ML-r2SCAN+rVV10 predicts that C₄H₂₀ZrN₄Te₂ [No. 15] has a modulus of rigidity (G) of 5 GPa.
ML-DFT (r2SCAN) gives Mg₄VSb₂As₂Se₅ [No. 122] a modulus of rigidity (G) of 16 GPa.